Estimates, from a fitted model

Columns: ML-estimated index of refraction; ML-estimated band gap energy [eV]; ML-estimated melting temperature T_m [kelvin]; ML-estimated polycrystalline bulk modulus [GPa]; ML-estimated Debye temperature [K]
Ge$_{2}$O$_{7}$SrZr | 1.79 5.26 1826 108 426
Al0.2AsIn0.8 | 3.42 0.84 1240 62 261
Cr$_{2}$F$_{9}$Na$_{3}$ | 1.42 3.94 1180 50 426
CsF$_{3}$Mg | 1.45 10.45 1124 44.4 324
LiP$_{6}$RhTl$_{2}$ | 3.74 1.04 1015 56 257
Al$_{5}$Ga$_{3}$O$_{12}$ | 1.81 6.83 1999 220 784
Be$_{2}$P$_{2}$Sr | 2.99 1.65 1886 76 501
CuGa0.96In0.04Se2 [I-42d] | 2.94 1.63 1297 66 261